ML-r²SCAN+rVV10 shifted to the HSE06 gap predicts that Tl4PdAs2S8 (space group P-1) has a 589 nm absorption coefficient due to k-conserving transitions of 0.1 per μm.

ML-r²SCAN+U shifted to the HSE06 gap gives CrPd2Pb2F16 (space group P63/mmc, #194) a 589 nm absorption coefficient due to k-conserving transitions of 0.1 per μm.

ML-r²SCAN+U shifted to the HSE06 gap gives Mn7InO4F11 (space group P21/c) a 589 nm absorption coefficient due to k-conserving transitions of 5.6 per μm.

ML-r²SCAN shifted to the HSE06 gap + spin-orbit coupling gives RaSr4HfU3ZnO17 (space group P2/m, #10) a 589 nm absorption coefficient due to k-conserving transitions of 0.0 per μm.